Approximate values from a learned model for materials that may not exist

- KSr2TaS5 (#71): ML-r2SCAN shifted to the HSE06 gap efficiency of an ideal solar cell 0.5 μm thick by direct absorption 21.6 %